Task: estimate the ML-DFT (PBEsol) result for a (103)-oriented surface of LaMgV (space group Pnma).
Answer: WF 3.20 eV

Q: What does ML-r2SCAN+rVV10 give for TeSe$_{2}$S$_{2}$O$_{4}$ (space group P3m1)?
A: The enthalpy of formation is -0.55 eV atom⁻¹.

Q: What does ML-r2SCAN with HSE06 band edges give for an Al vacancy defect in orthorhombic Ca₂ScAlSe₅ (space group Cmc2₁) (optimal growth conditions for forming the defect) (remark: further charges may be stable)?
A: The defect formation energy at mid-gap is 1.11 eV.

Task: estimate the ML-r2SCAN meta-GGA result for a single scandium impurity atom in tin (space group I4$_{1}$/amd).
Answer: solution energy relative to the elemental solute -0.62 eV

Task: estimate the ML-RPBE result for a (001)-oriented surface of Y$_{12}$Fe$_{3}$NiPd (space group Cm).
Answer: E$_{ads}$(N) from RPBE -2.24 eV

Q: What does ML-r2SCAN+rVV10 give for Si$_{53}$C$_{33}$N$_{14}$ glass (mass density 2.903 g cm⁻³) (remark: a learned potential made the glass)?
A: The elastic modulus is 273 GPa.

Task: estimate the ML-HSE06 hybrid DFT result for B26H34Cl4NOPPt (space group P1).
Answer: predicted band-gap energy 3.92 eV

Task: estimate the ML-r2SCAN+rVV10 with HSE06 band edges result for a cubic ZrRu(100)/hexagonal tungsten disulfide (0001) Schottky contact (remark: this method failed a lab check).
Answer: electron Schottky barrier 0.62 eV

Task: estimate the ML-r2SCAN meta-GGA result for a (0001)-oriented surface of Sr$_{8}$Ca$_{18}$HgO$_{27}$ (space group R-3m).
Answer: ionisation energy 4.33 eV

Task: estimate the ML-r2SCAN+rVV10 with HSE06 band edges result for P63/mmc GaS(0001) on P2/c ScTaO4(010).
Answer: ΔE$_{v}$ (GaS relative to ScTaO$_{4}$) 1.90 eV

Q: What does ML-r2SCAN meta-GGA give for the diamond(100)/niobium diboride interface?
A: The specific interfacial energy is 4.27 J/m2.

Task: estimate the ML-r2SCAN meta-GGA result for AsInSe$_{3}$ (space group P2$_{1}$/m).
Answer: hole effective mass m$_{p}$* 0.70 m_e

Q: What does ML-r2SCAN meta-GGA give for Hf$_{16}$Co$_{2}$As$_{17}$ (space group R-3m)?
A: The shear modulus is 72 GPa.

Task: estimate the ML-r2SCAN meta-GGA result for a (10-11)-oriented surface of Al$_{4}$CoReIr$_{2}$Rh$_{2}$ (space group R-3m).
Answer: specific surface energy 2.55 J/m2

Q: What does ML-r2SCAN with HSE06's shift give for amorphous Hf65Ta21Ge14 oxide (remark: a learned potential made the glass; this method failed a lab check)?
A: The predicted Tauc band gap is 5.04 eV.

Q: What does ML-r2SCAN+rVV10 give for the (11-1) surface of AlAsSe (space group Pm)?
A: The ionisation energy is 5.47 eV.

Task: estimate the ML-r2SCAN+rVV10 result for monolayer MoSi2N4 on NbN(100).
Answer: unrelaxed W$_{sep}$ 0.66 J/m2

Q: What does ML-r2SCAN meta-GGA give for ZnGa$_{12}$Al$_{6}$ (space group R-3)?
A: The predicted band-gap energy is 0.00 eV.

Task: estimate the ML-r2SCAN meta-GGA result for Ca$_{7}$Mg$_{5}$Be$_{14}$Nb$_{7}$O$_{45}$ (space group Cmm2).
Answer: K$_{0}$ 171 GPa

Task: estimate the ML-r2SCAN+rVV10 with HSE06 band edges result for Cmcm CaSO4(100) on F-43m GaN(100).
Answer: ΔE$_{v}$ (CaSO$_{4}$ relative to GaN) -2.30 eV

Q: What does ML-r2SCAN meta-GGA give for the (20-1) surface of Eu4Ti5Hf4O22 (space group C2/m)?
A: The specific surface energy is 1.09 J/m2.

Q: What does ML-r2SCAN meta-GGA give for Eu24FeTe7O48 (space group P-1)?
A: The K$_{0}$ is 107 GPa.

Q: What does ML-r2SCAN meta-GGA give for iron palladium in contact with zirconia (remark: a learned potential made the glass; this method failed a lab check)?
A: The effective metal work function is 4.58 eV.

Task: estimate the ML-HSE06 hybrid DFT result for Cs3CdH5 (space group I4/mcm).
Answer: electronic dielectric constant 3.04

Q: What does ML-r2SCAN meta-GGA give for amorphous B76Si22C2 oxide (remark: a learned potential made the glass)?
A: The static k value is 3.64.

Task: estimate the ML-r2SCAN meta-GGA result for largely disordered LuTi in contact with hafnium silicate (remark: a learned potential made the glass; this method failed a lab check).
Answer: effective metal work function 3.65 eV

Q: What does ML-r2SCAN meta-GGA give for Bi$_{3}$Mg$_{2}$Sb$_{3}$O$_{14}$ (space group P1)?
A: The predicted band-gap energy is 3.13 eV.

Task: estimate the ML-r2SCANh result for Ba(PO$_{3}$)$_{2}$ (space group C2/c).
Answer: static ε$_{r}$ 7.0

Task: estimate the ML-DD-r2SCANH result for sodium metaphosphate (space group P-1).
Answer: predicted band-gap energy 10.18 eV

Task: estimate the ML-r2SCAN+rVV10 result for Ba$_{3}$LaPd$_{2}$Rh$_{3}$ (space group I-43m).
Answer: K$_{0}$ 71 GPa

Q: What does ML-r2SCAN+rVV10 give for Na$_{3}$ICl$_{2}$ (space group C2)?
A: The hole effective mass m$_{p}$* is 2.76 m_e.

Task: estimate the ML-HSE06 hybrid DFT result for Ba$_{2}$Eu$_{5}$Ta$_{4}$O$_{17}$ (space group P3$_{1}$) (remark: without LO-TO splitting).
Answer: ω$_{max}$(Γ) 840 cm-1